Machine-learning estimates, not calculations

## hafnon, HfSiO4, complex of a Sr atom occupying a Hf site and Zn in place of one Si atom
surrogate HSE06 results
energy gain upon Sr_Hf(-2) + Zn_Si(0) → Sr_Hf–Zn_Si(-2): 0.6 eV

## cuprite (Cu2O), 1NN complex of the Hf_Cu substitutional defect with substitutional Sn on the Cu site
surrogate HSE06 results
binding energy with the Fermi level at mid-gap: -0.22 eV